ML-r2SCAN+rVV10 with HSE06 band edges gives the interface between Sn(100) and Si₂N₂O(010) a barrier height ΦBn of 4.26 eV.

ML-HSE06 predicts that AuSn₃Sb₂ [Immm, orthorhombic] has an estimated Eg of 0.00 eV.

ML-HSE06 predicts that BaCl₄ [P2₁/m, monoclinic] has an estimated Eg of 3.75 eV.

ML-evGW0 predicts that Y₂O₂(O₂) [C2/m, monoclinic] has an estimated Eg of 6.95 eV.

ML-r2SCAN+rVV10 gives Fddd InOF(011) on P63/mmc SrIn2P2(0001) (remark: this method failed a lab check) a work of interfacial separation of 1.36 J m⁻².

ML-r2SCAN+U, with HSE06's ε∞ gives Gd₂HgO₄ [C2/m, monoclinic] a static k value of 13.6.

ML-r²SCAN gives HfNb₂Fe₆Ge₅ [R32, rhombohedral] a shear modulus of 76 GPa.

ML-r2SCAN+rVV10 with HSE06 band edges gives MoO₃(100) [Pnma] grown on Sb₂TeSe₂(0001) [R3m] a VBO (MoO₃ relative to Sb₂TeSe₂) of -2.83 eV.

ML-r2SCAN with HSE06 band edges gives a vacancy on the Be sublattice in BeMgSn₂As₄ [I4̄, tetragonal] (under the most favorable growth conditions for the defect) (remark: further charges may be stable) an E_form (EF at midgap) of 1.43 eV.

ML-r2SCAN+rVV10 with HSE06 band edges predicts that a CoPt(101) [P4/mmm] contact to CaS(100) [Fm3̄m] (remark: this method failed a lab check) has a barrier height ΦBn of 1.08 eV.

ML-r²SCAN predicts that CsNiTh2Se4 [Cmcm] has a plasma energy of 1.40 eV.

ML-r2SCAN+rVV10 with HSE06 band edges gives a PtSi(101) [Pnma] contact to ZrO₂(001) [P4₂/nmc], lattice match 3 (remark: this method failed a lab check) a barrier height ΦBn of 1.35 eV.

ML-HSE06 predicts that RhSeOF₇ [P2₁, monoclinic] has an estimated Eg of 3.16 eV.

ML-r2SCAN with HSE06 band edges gives PtTe on AlN(0001) (remark: this method failed a lab check) a barrier height ΦBn of 2.22 eV.

ML-r²SCAN predicts that NaGd2Sc7O14 [Cm] has a clamped-ion permittivity ε∞ computed with the r2SCAN functional of 4.12.

ML-r2SCANh gives CaGa₂O₄ [Fddd, orthorhombic] (remark: without LO-TO splitting) a highest phonon wavenumber at q = 0 (without LO–TO splitting) of 776 cm⁻¹.

ML-r2SCAN+rVV10 with HSE06 band edges predicts that an YSi₂(001) [I4₁/amd] contact to Bi₂MgO₆(101) [P4₂/mnm] (remark: this method failed a lab check) has a barrier height ΦBn of -1.01 eV.

ML-r2SCAN+rVV10 predicts that SrCa2BiP [P4/mmm] has an estimated Eg of 0.30 eV.

ML-HSE06 with spin–orbit coupling predicts that In0.125Ga0.875As/GaP0.875Sb0.125 on GaAs(110) (remark: this method failed a lab check) has a VBO (In₀.₁₂₅Ga₀.₈₇₅As relative to GaP₀.₈₇₅Sb₀.₁₂₅) of 0.15 eV.

ML-r2SCAN+rVV10 gives GeOF₄ [P6₃/m, hexagonal] a CBM effective mass of 2.25 m_0.

ML-r²SCAN predicts that Sr2P2H24C16N2O13 [Cmcm] has a compression modulus of 29.9 GPa.

ML-r²SCAN gives Cs₄Sr₄SeF₁₀ [I4/mmm, tetragonal] a valence-band hole effective mass of 2.87 m_0.

ML-r²SCAN predicts that a (110) slab of Rb₈Zr₆N₂O₁₃ [I2₁3, cubic] (from the bulk band edges) has an E_vac − E_VBM of 3.57 eV.

ML-PBEsol predicts that the (01-11) surface of La16C [P3m1] has a surface energy σ of 0.76 J m⁻².